ZrO(NO2)2 (P21/m) / ML-r²SCAN+rVV10 / estimated band gap 2.64 eV
Na3Ca3Al3As2P4 (Cm) / ML-r²SCAN+rVV10 / ΔEf -0.98 eV/atom
Ag2SnTe2S (Cmc21), temperature: 300 / ML-r2SCAN / lattice contribution to the thermal conductivity at 300 K (directional average, single isotope per element, r2SCAN + BTE) 0.52 W/m·K
LiAlSn (F-43m), Al on the Sn site (AlSn), at the allowed chemical potentials that minimize its formation energy / ML-r²SCAN with HSE06 band edges (remark: further charges may be stable) / defect formation energy with EF halfway between the VBM and CBM 0.09 eV
Al–La–Si–O glass (17.3 at.% Al, 13.1 at.% La, 8.1 at.% Si and 61.6 at.% O) / an ML model of a learned potential / mass per unit volume 4.14 g/cm³
Fm-3m Pb(111) on R-3m SnSb2Te4(0001) / ML-r²SCAN+rVV10 with HSE06 band edges (remark: this method failed a lab check) / ΦBn -0.27 eV
Zr3Si2/GaN(0001) interface / ML-r²SCAN with HSE06 band edges (remark: this method failed a lab check) / ΦBn 0.45 eV
Ta–Zr–Hf–O glass (24.8 at.% Ta, 3.2 at.% Zr, 1.2 at.% Hf and 70.8 at.% O) / ML-r2SCAN (remark: a learned potential made the glass) / static dielectric constant 19.4
amorphous Sr39Mg33Sb28 oxynitride with 37% N / ML-r2SCAN (remark: a learned potential made the glass) / formation energy per atom (ΔEf) -1.93 eV/atom
KZnGaAs2 (Pnma) / ML-HSE06+D3 / ΔEf -0.48 eV/atom
Ga/ZnTe(110) interface / ML-r2SCAN / energy per unit interface area 0.59 J m-2
Pt(001) on Li2SiO3(100) (lithium metasilicate structure) / ML-r²SCAN+rVV10 with HSE06 band edges / ΦBn 3.98 eV
monoclinic C3S (Cm) / ML-HSE06 / electron effective mass 0.51 m0
Ir2Si3 (R-3c) / ML-r2SCAN / ħω_p 3.91 eV
TiAsPSe6 (R3), (0001) facet / an ML model of the study of adsorption in HSE06 (starting from r²SCAN's structures) / energy of oxygen adsorption with the Heyd–Scuseria–Ernzerhof (HSE06) functional 2.10 eV
non-crystalline MgCu (atomic ratio Mg:Cu = 84:16) / ML-r2SCAN (remark: a learned potential made the glass) / formation energy per atom (E_form) 0.05 eV/atom
Sb (R-3m), dilute Co solute / ML-r²SCAN+rVV10 / dissolution energy from the elemental solute 1.56 eV
elemental phosphorus (P-1), Si substitutional (SiP) / ML-DD-RSH-CAM (remark: further charges may be stable) / (0/−) acceptor level above the valence band 1.35 eV
Si–Ta–O glass (29.5 at.% Si, 3.3 at.% Ta and 67.2 at.% O) / ML-r2SCAN (remark: a learned potential made the glass) / formation energy per atom (ΔEf) -2.92 eV/atom
CuHg2AlS4 (I-42m) / ML-r²SCAN, averaged at 300 K, over all directions / average hole effective mass 1.19 m0
YBi3Te6 (R-3m), Sb atom occupying a Te lattice site (SbTe) / ML-HSE06 (remark: further charges may be stable) / (0/−) acceptor level above the valence band 0.02 eV
GaAs0.875P0.125/ZnSe on GaAs(001) / ML-HSE06 with spin–orbit coupling (remark: this method failed a lab check) / VBM of the first layer relative to the second layer 0.86 eV
Sr3Bi3SbTe5S4 (P-1) / ML-r²SCAN, without spin-orbit coupling, averaged at 300 K, over all directions / average hole effective mass 0.51 m0
Al5Sb3Se3 (Pmm2) / ML-r²SCAN+rVV10 / shear elastic modulus 23.1 GPa